Approximate values from a learned model for possibly hypothetical materials (not simulated directly):

ML-r2SCAN run on Hg3BeTe4 (I-42m) finished: wavenumber of the highest-lying longitudinal polar phonon = 417 cm-1
ML-r²SCAN and r²SCAN+rVV10 run on monoclinic SrBi2O4 (#12) finished: wavenumber of the highest-lying longitudinal polar phonon = 654 cm-1
ML-r2SCAN run on monoclinic Sr2Sc2Te5 (#12) finished: wavenumber of the highest-lying longitudinal polar phonon = 251 cm-1
ML-r²SCAN and HSE06 run on orthorhombic Dy3MnCoS7 (#41) finished: wavenumber of the highest-lying longitudinal polar phonon = 384 cm-1
ML-r2SCAN run on monoclinic SrMg3Ti4O12 (#6) finished: wavenumber of the highest-lying longitudinal polar phonon = 826 cm-1
ML-r²SCAN+U and HSE06 run on triclinic LuFe7(PO4)8 (#1) finished: wavenumber of the highest-lying longitudinal polar phonon = 1257 cm-1
ML-r2SCAN run on monoclinic Na2Sc(CO3)(PO4) (#11) finished: wavenumber of the highest-lying longitudinal polar phonon = 1619 cm-1
ML-PBEsol+U run on tetragonal TiAsO4 (#109) finished: wavenumber of the highest-lying longitudinal polar phonon = 790 cm-1
ML-r²SCAN+U run on orthorhombic Sr4CoCrO8 (#65) finished: wavenumber of the highest-lying longitudinal polar phonon = 758 cm-1
ML-r2SCAN run on Li2ZnSiTe4 (P21) finished: wavenumber of the highest-lying longitudinal polar phonon = 390 cm-1
ML-r²SCAN and r²SCAN+rVV10 run on orthorhombic Ba2La4MgTeSe8 (#43) finished: wavenumber of the highest-lying longitudinal polar phonon = 264 cm-1
ML-r²SCAN+U and HSE06 run on CuAs2O6 (P42/mnm) finished: wavenumber of the highest-lying longitudinal polar phonon = 819 cm-1
ML-r²SCAN+rVV10 and r²SCAN run on Fr2AgBiBr6 (Fm-3m) finished: wavenumber of the highest-lying longitudinal polar phonon = 179 cm-1
ML-r2SCAN run on tetragonal Cu4FeTiO6 (#107) finished: wavenumber of the highest-lying longitudinal polar phonon = 762 cm-1
ML-r²SCAN+rVV10 and r²SCAN run on orthorhombic O2MgNP (#36) finished: wavenumber of the highest-lying longitudinal polar phonon = 1299 cm-1
ML-r²SCAN+U and HSE06 run on CaTeO2 (P-421m) finished: wavenumber of the highest-lying longitudinal polar phonon = 661 cm-1
ML-r²SCAN+U and HSE06 run on trigonal HfV2CrGeO9 (#156) finished: wavenumber of the highest-lying longitudinal polar phonon = 812 cm-1
ML-r²SCAN and r²SCAN+rVV10 run on tetragonal CuCd2InSe4 (#121) finished: wavenumber of the highest-lying longitudinal polar phonon = 220 cm-1
ML-r2SCAN run on rhombohedral BaAg6F8 (#148) finished: wavenumber of the highest-lying longitudinal polar phonon = 368 cm-1
ML-r²SCAN and r²SCAN+rVV10 run on trigonal BiSF (#156) finished: wavenumber of the highest-lying longitudinal polar phonon = 351 cm-1
ML-r²SCAN and r²SCAN+rVV10 run on monoclinic CaSc2Te4 (#10) finished: wavenumber of the highest-lying longitudinal polar phonon = 262 cm-1
ML-r²SCAN+U and HSE06 run on monoclinic RaCaCrF7 (#14) finished: wavenumber of the highest-lying longitudinal polar phonon = 625 cm-1
ML-r2SCAN run on In3AsS2 (Pmn21) finished: wavenumber of the highest-lying longitudinal polar phonon = 283 cm-1
ML-r²SCAN+rVV10 and r²SCAN run on Cs3K2NpO6 (C2/m) finished: wavenumber of the highest-lying longitudinal polar phonon = 612 cm-1
ML-r²SCAN+U and HSE06 run on rhombohedral BiFe2CoO6 (#146) finished: wavenumber of the highest-lying longitudinal polar phonon = 670 cm-1
ML-r²SCAN and r²SCAN+rVV10 run on trigonal Ca2SrS3 (#164) finished: wavenumber of the highest-lying longitudinal polar phonon = 336 cm-1
ML-r2SCAN run on monoclinic Ba2Sc6RuBr2O13 (#14) finished: wavenumber of the highest-lying longitudinal polar phonon = 782 cm-1
ML-r²SCAN and HSE06 run on trigonal ScSb15O24 (#156) finished: wavenumber of the highest-lying longitudinal polar phonon = 784 cm-1
ML-r2SCAN run on trigonal Ca2MgS3 (#164) finished: wavenumber of the highest-lying longitudinal polar phonon = 375 cm-1
ML-r2SCAN run on tetragonal RbNa3Li12Ge4O16 (#87) finished: wavenumber of the highest-lying longitudinal polar phonon = 848 cm-1
ML-r²SCAN and r²SCAN+rVV10 run on Sr3H3BrCl2 (Fmm2) finished: wavenumber of the highest-lying longitudinal polar phonon = 1117 cm-1
ML-r²SCAN+rVV10 and r²SCAN run on B4Pb3S3O17 (Cm) finished: wavenumber of the highest-lying longitudinal polar phonon = 1424 cm-1